# Values estimated by a neural network for real and hypothetical materials

crystal & space group & theory & predicted least direct gap [eV] \\
\hline
ScBeCsS$_{3}$ & Cmcm & ML-HSE06 & 3.10 \\
AgFr$_{5}$Sb$_{2}$ & R$\bar{3}$m & ML-GW (G0W0@HSE06) & 1.50 \\
Nb$_{2}$N$_{3}$F & Amm2 & ML-r²SCAN & 1.42 \\
K$_{2}$CsSb$_{2}$Cl$_{9}$ & P$\bar{3}$m1 & ML-HSE06 & 2.88 \\
cadmium dichloride & R$\bar{3}$m & ML-GW (G0W0@r²SCAN) & 6.38 \\
Sn$_{12}$H$_{16}$CuLu$_{2}$O$_{8}$ & P$\bar{1}$ & ML-r²SCAN+rVV10 & 1.27 \\
NaLi5Br6 & I41/a & ML-HSE06 & 6.09 \\
SrLa2Ta2AlP6N & P-1 & ML-r²SCAN & 0.54 \\
AgFe$_{3}$CrCs$_{6}$Br$_{18}$ & P$\bar{1}$ & ML-r²SCAN+U+rVV10 & 0.60 \\
C7H8N6O2Sb & P-1 & ML-HSE06 & 3.55 \\
Nb$_{2}$Y$_{5}$O$_{12}$ & P2$_{1}$ & ML-r²SCAN & 0.77 \\
ZnCuAgSiSe$_{4}$ & I$\bar{4}$ & ML-HSE06 & 1.59 \\